Output of a DFT surrogate for real and hypothetical materials (not calculations).

| Crystal | Symmetry | System | Method | Remark | Result |
|---|---|---|---|---|---|
| Ca₃GeTe₄ | Pmn2₁ | temperature: 300 | ML-r²SCAN+rVV10 | - | κL (avg., isotopically pure, 300 K, r2SCAN-BTE) 1.2 W/m·K |
| GaP₀.₃₁₂₅As₀.₆₈₇₅–Ge₀.₂₁₈₇₅Si₀.₇₈₁₂₅ heterointerface, pseudomorphic on GaAs(110) | - | - | ML-HSE06 with spin–orbit coupling | this method failed a lab check | electron barrier from the first layer into the second layer -0.4 eV |